InAlP$_2$(001)/YPd$_3$ interface by ML-r2SCAN => interface energy per unit area 0.08 J/m²
gallium nitride (0001)/Zr$_3$In interface by ML-r2SCAN => interface energy per unit area -1.86 J/m²
In$_2$AsP(001)/zinc interface by ML-r2SCAN => interface energy per unit area 0.52 J/m²
Ta2B on H-terminated diamond(111) by ML-r2SCAN => interface energy per unit area 2.21 J/m²
O-terminated diamond(110)/nickel germanide interface by ML-r2SCAN => interface energy per unit area 0.67 J/m²
aluminum nitride (0001)/ZrRu interface by ML-r2SCAN => interface energy per unit area 2.39 J/m²
H-terminated diamond(110)/ZrGa$_2$ interface by ML-r2SCAN => interface energy per unit area 0.55 J/m²
Ga$_2$AsSb(110)/scandium trialuminide interface by ML-r2SCAN => interface energy per unit area 0.64 J/m²
InAlP$_2$(001)/hafnium diboride interface by ML-r2SCAN => interface energy per unit area 1.52 J/m²
silicon(110)/ZrCr$_2$ interface by ML-r2SCAN => interface energy per unit area -0.28 J/m²
6H-SiC(0001)/CaSn$_3$ interface by ML-r2SCAN => interface energy per unit area 1.37 J/m²
gallium antimonide (001)/Ni$_5$Ga$_3$ interface by ML-r2SCAN => interface energy per unit area 0.92 J/m²